Machine-learning estimates, not calculations

{"compound": "monoclinic HfO2", "system": "complex of aluminum on the hafnium site and arsenic replacing a hafnium atom", "method": "ML-HSE06", "neutral-state association energy [eV]": 3.24}
{"compound": "wurtzite GaN", "space_group": "P63mc", "system": "substitutional Y on the Ga sublattice paired with a Ga vacancy", "method": "ML-estimated HSE06", "binding energy (positive if they attract) (Y_Ga(0) + v_Ga(-2) → Y_Ga–v_Ga(-2)) [eV]": 0.55}